| formula | space group | method | formation energy [eV atom⁻¹] |
|---|---|---|---|
| Zr₂TaMo | No. 99 | ML-r2SCAN meta-GGA | 0.02 |
| Ni₂CaAg₂P | No. 164 | ML-r2SCAN meta-GGA | -0.38 |
| TiMoSi4 | P4/mmm | ML-r2SCAN meta-GGA | -0.43 |
| La3Ni2Zn2 | C2/m | ML-r2SCAN meta-GGA | -0.31 |
| ScMo₂O₆ | No. 136 | ML-r2SCAN meta-GGA | -2.57 |
| Nb₈V₁₂Cr₅W₂₅ | No. 123 | ML-r2SCAN meta-GGA | -0.03 |
| Mg₂AsO₄F | No. 28 | ML-r2SCAN meta-GGA | -2.55 |
| GaSc₃S₆ | No. 36 | ML-HSE06 hybrid DFT | -1.77 |
| ScFeCu₄In₂ | No. 123 | ML-r2SCAN meta-GGA | -0.10 |
| Sb3Mo7 | C2/m | ML-r2SCAN meta-GGA | 0.05 |
| Sc₅TiN₆ | No. 147 | ML-DFT (PBEsol) | -2.08 |
| CaMg₂₆O₂₇ | No. 225 | ML-r2SCAN+rVV10 | -3.05 |
| Sc4Se5 | C2/c | ML-HSE06+D3 | -1.94 |
| Ca₂AlMo₃ | No. 166 | ML-r2SCAN meta-GGA | 0.11 |
| Ir4Ru7CuSn4 | P-43m | ML-r2SCAN meta-GGA | 0.00 |
| ZnNi₃Mo₃S₁₁ | No. 156 | ML-r2SCAN+rVV10 | -0.67 |